Rough figures, taken from calculations and perturbed at random.

If approximate r2SCAN+rVV10 with HSE06 band edges is used for Mo0.25W0.75S2 on PtS2, the resulting ΔE<sub>c</sub> (top layer relative to the bottom layer) is 0.49 eV.
For a bilayer with PtSSe on top of PdS<sub>2</sub>, approximate r2SCAN+rVV10 with HSE06 band edges gives the ΔE<sub>c</sub> (top layer relative to the bottom layer) as about -0.41 eV.
For a bilayer with LaOBr on top of ZrSe<sub>3</sub>, approximate r2SCAN+rVV10 with HSE06 band edges gives the ΔE<sub>c</sub> (top layer relative to the bottom layer) as about 2.2 eV.
Q: What is the approximate r2SCAN+rVV10 with HSE06 band edges ΔE<sub>c</sub> (top layer relative to the bottom layer) for a bilayer with GeS on top of HfS<sub>2</sub>? A: 1.61 eV.
When a bilayer with MoSeS on top of Bi<sub>2</sub>Te<sub>3</sub> is treated with approximate r2SCAN+rVV10 with HSE06 band edges, the ΔE<sub>c</sub> (top layer relative to the bottom layer) is 0.99 eV.
With the approximate r2SCAN+rVV10 with HSE06 band edges functional, the ΔE<sub>c</sub> (top layer relative to the bottom layer) for a bilayer with LaOCl on top of BiITe works out to 2.65 eV.
In the case of a bilayer with Bi<sub>2</sub>Te<sub>2</sub>S on top of ZrS<sub>3</sub>, the ΔE<sub>c</sub> (top layer relative to the bottom layer) from approximate r2SCAN+rVV10 with HSE06 band edges is -0.4 eV.
Note that the approximate r2SCAN+rVV10 with HSE06 band edges ΔE<sub>c</sub> (top layer relative to the bottom layer) for Mo0.25W0.75Te2 on WTeS is about 0.52 eV.
This section concerns HfSe3 on PtTe2 (remark: unreliable, as it has next to no gap), whose ΔE<sub>c</sub> (top layer relative to the bottom layer) in approximate r2SCAN+rVV10 with HSE06 band edges is -0.25 eV.
